Machine-learning estimates, not calculations

- LiZnN(110) (F-43m) covered by Al(111) (Fm-3m): ML-estimated r2SCAN+rVV10 (remark: this method failed a lab check: work of separation) interfacial work of separation 1.74 J/m2
- Ir(111) (Fm-3m) covered by V(110) (Im-3m): ML-estimated r2SCAN+rVV10 interfacial work of separation 6.65 J/m2
- RbF(100) (Fm-3m) covered by In(001) (I4/mmm): ML-estimated r2SCAN+rVV10 (remark: this method failed a lab check: work of separation) interfacial work of separation 0.31 J/m2
- PbF2(111) (Fm-3m) covered by Al2O3(0001) (R-3c): ML-estimated r2SCAN+rVV10 interfacial work of separation 1.31 J/m2
- Cmcm YGe3(010) on I4/mmm TiAl3(001): ML-estimated r2SCAN+rVV10 interfacial work of separation 4.24 J/m2
- P6222 NbSi2(10-11) on Pnma SnSe(100): ML-estimated r2SCAN+rVV10 (remark: this method failed a lab check: work of separation) interfacial work of separation 1.2 J/m2
- Ge2ON2(100) (Cmc2_1) covered by Ag3PS4(010) (Pmn2_1): ML-estimated r2SCAN+rVV10 interfacial work of separation 0.87 J/m2
- P4/mmm FePd(101) on P4/mmm TiAlN2(001) [rock salt (100)]: ML-estimated r2SCAN+rVV10 interfacial work of separation 2.41 J/m2